Surrogate-model predictions

bulk hexagonal BN, germanium on the boron site next to lanthanum at a boron site by ML-HSE06 (remark: shallow levels aren't counted) -> 0/-1 level, VBM-referenced 3.4 eV
silicon, single Cl atom replacing Si paired with the B-on-Si substitution at nearest-neighbour distance by ML-HSE06 -> binding energy in the neutral charge state 1.69 eV
monoclinic HfO2, Si substituting for O beside O at a Hf site by surrogate HSE06 (remark: shallow levels aren't counted) -> thermodynamic charge transition level (-4/-6) from the valence band 5.01 eV
beta-Ga2O3 (space group C2/m), B on Ga's site next to In on Ga's site by ML-HSE06 (remark: shallow levels aren't counted) -> transition level below conduction band (+1/0) 3.59 eV